Approximate values from a learned model for materials that may not exist (not first-principles results).

According to ML-r²SCAN+U+rVV10, CaSn2I6 (C2/m, no. 12) has a predicted band gap with spin-orbit coupling of 2.20 eV.